Estimates, from a fitted model

# ML-estimated formation energy [eV/atom]; ML-estimated room-temperature thermal conductivity [W/mK]; ML-estimated bulk modulus [GPa]; ML-estimated volume per atom [Å³]
orthorhombic NiLu (Cmcm, orthorhombic): -0.45 32.6 90 18.90
Bi₄BaO₇: -1.6 1.18 43.6 17.67
As₂OsSe₅: -0.24 2.33 28.9 23.3
Tl₂S₃: -0.24 0.74 23.9 25.8
SN2O8 (P21/c): -0.44 2.39 12.1 13.12
OSiSe₄: -0.65 1.59 15.9 25.3
AlBaSiO₄F: -3.6 3.11 100 12.74
Ag₃SiSe₄: -0.29 0.298 44.8 24.1